Estimates for ideal, clean interfaces

Within estimated r2SCAN+rVV10, I4/mmm Y2BiO2(101) on Pm-3m TmMg(100) is found to have a work of separation of 2.22 J/m².
Within estimated r2SCAN+rVV10, a film of monoclinic Ni3Sn4(100) on trigonal Tm2O2S(0001) (remark: this method failed a lab check: work of separation) is found to have a work of separation of 1.35 J/m².